Estimates from a network trained on simulations for real and hypothetical materials (not first-principles results).

ML-HSE06+SOC run on junction between AlSb and CdS0.25Se0.6875Te0.0625, coherently strained to (001)-oriented GaSb (remark: this method failed a lab check) finished: conduction band offset Ec(CdS0.25Se0.6875Te0.0625) − Ec(AlSb) = -1.2 eV
ML-r²SCAN run on (Y,Tc)Ox-inserted amorphous SiO2/HfO2 (inserted cations: 75% Y, 25% Tc) (remark: a learned potential made the glass; this method failed a lab check; the HfO2 is largely crystalline) finished: ΔVth = -0.36 V
ML-RPBE run on BeSnAs2(0 0 1) surface in I-42d finished: RPBE-calculated chlorine adsorption energy ΔE_Cl* = -0.8 eV
ML-r²SCAN run on V5Ni4P4 in I4/m finished: ħω_p = 2.0 eV
ML-r2SCAN+rVV10 run on Ta15Mn6Sn2Pb2(10-12) surface in P-3m1 finished: WF = 4.1 eV
ML-r²SCAN run on IrAs in I41md, (110) surface finished: WF = 5.0 eV
ML-r²SCAN run on ZrRu on ZnO(000-1) finished: interface energy E_int = -1.8 J/m^2
ML-r2SCAN+rVV10 run on Pd(111) on Li-ended LiAlO2(101) (γ-LiAlO2 structure) (remark: this method failed a lab check) finished: interface separation energy = 0.8 J/m^2
ML-r²SCAN run on Rb2AlPb(1 0 0) surface in P42/m finished: E_surf = 0.2 J/m^2
ML-r2SCAN+rVV10 run on GaAlGe2TeSe in R3m finished: B0 = 35 GPa
ML-r2SCAN+rVV10 run on bilayer Bi2TeSe2 (remark: this method failed a lab check) finished: separation energy per unit area = 0.29 J/m^2
ML-HSE06+SOC run on junction between CdTe and CdSe, coherently strained to (001)-oriented In0.125Al0.875Sb (remark: this method failed a lab check) finished: conduction band offset Ec(CdSe) − Ec(CdTe) = -0.7 eV
ML-r2SCAN and r2SCAN+rVV10 run on BaGa2Se2S2 in Cccm finished: electronic contribution to the dielectric constant = 5.1
ML-r²SCAN run on TiV5Sn2 in P-4m2 finished: ħω_p = 1.6 eV
ML-r2SCAN+rVV10 with HSE06 band edges run on Cu (111) on a fluorite-structured PbF2 (111) substrate finished: barrier height ΦBn = 2.3 eV
ML-r2SCAN+U run on Co3S2F4 in Pmn21 finished: estimated band-gap energy = 0.4 eV
ML-r2SCAN+rVV10 with HSE06 band edges run on Ru (0001) on a fluorite-structured SrF2 (110) substrate finished: barrier height ΦBn = 3.9 eV
an ML model of a dielectric-dependent hybrid+SOC run on junction between PbHfxTi1−xO3 (x = 0.25) and LaGaxSc1−xO3 (x = 0.25), coherently strained to (001)-oriented LSAT (remark: this method failed a lab check) finished: valence band offset Ev(PbHf0.25Ti0.75O3) − Ev(LaGa0.25Sc0.75O3) = 1.1 eV
ML-r²SCAN run on Zr6RhAu5 in C2/m finished: ħω_p = 3.4 eV
ML-PBEsol run on Sr2Ca5HfFe5(1 0 0) surface in Cmmm finished: WF = 2.7 eV
ML-r²SCAN run on Sr4MgScGaN6 in P1 finished: average lattice thermal conductivity κL at 300 K without isotope scattering (Boltzmann transport equation, r2SCAN) = 3 W/(m K)
ML-HSE06 run on Tl2MoO6 in P63/mcm finished: electronic contribution to the dielectric constant = 6.2
ML-r2SCAN+rVV10 run on At4Se2S in P2/m finished: average lattice thermal conductivity κL at 300 K without isotope scattering (Boltzmann transport equation, r2SCAN) = 0.7 W/(m K)
ML-r2SCAN+rVV10 with HSE06 band edges run on Cs3Ga13As10 in R-3, As on Ga's site (remark: further charges may be stable) finished: (0/1+) donor level above the valence band = 0.3 eV